Estimated by a model fitted to DFT

rhombohedral Bi(01-12)/hexagonal MgB2(10-11) stack
functional: ML-r2SCAN+rVV10
work of interfacial separation: 1.29 J/m2

P-3m1 Ta2C(01-11) on Immm Li2PdO2(001)
functional: ML-r2SCAN+rVV10
remark: this method failed a lab check: work of separation
work of interfacial separation: 2.23 J/m2

cubic Ba3SnO(100)/hexagonal Ho(10-10) stack
functional: ML-r2SCAN+rVV10
work of interfacial separation: 1.47 J/m2

orthorhombic Bi2S3(100)/cubic PbTiO3(100) stack
functional: ML-r2SCAN+rVV10
work of interfacial separation: 0.51 J/m2

tetragonal Ti5Se4(110)/trigonal ThCu2P2(0001) stack
functional: ML-r2SCAN+rVV10
remark: this method failed a lab check: work of separation
work of interfacial separation: 0.93 J/m2

tetragonal TiAl(110)/hexagonal NbSi2(0001) stack
functional: ML-r2SCAN+rVV10
work of interfacial separation: 3.58 J/m2

cubic Laves phase YRh2(110)/cubic LaPt2(100) stack
functional: ML-r2SCAN+rVV10
work of interfacial separation: 3.24 J/m2

cubic YPt3(111)/cubic Laves phase ScNi2(100) stack
functional: ML-r2SCAN+rVV10
work of interfacial separation: 3.73 J/m2